A fitted model's guesses:

ML-r2SCAN run on Ag2V2Te3 [P6_3/mmc, hexagonal] finished: volume per atom = 24.1 Å3/atom
ML-r2SCAN run on LiOsWO6 [P4_2nm, tetragonal] finished: Fröhlich coupling constant α for holes = 2.47
ML-r2SCAN run on GaSiHSe [Pnma, orthorhombic] finished: energy difference between the first and second conduction bands = 0.03 eV
ML-r²SCAN+U+rVV10 shifted to the HSE06 gap run on AgZr2I6 [C2] finished: α_dir(589 nm) = 8.7 per μm
ML-r²SCAN+rVV10 run on Ba10SrPuSi16Te2O50 [C2/c, monoclinic] finished: vibrational free energy at 50 K = 80.6 meV per atom
ML-r2SCAN run on Hf5Ru2Au3Pb5 [Imm2], neutral Pb vacancy finished: vacancy-induced change in total magnetic moment = -0.003 Bohr magnetons
ML-r²SCAN+rVV10 run on P21/c Ba2Bi2O5(100) on Pnma GdScO3(100) finished: interface dipole potential step ΔV = -0.74 eV
ML-r2SCAN run on Ba2Pt3Al5 [P-4m2, tetragonal] finished: interband contribution to ε2 at 1.5 eV = 23.1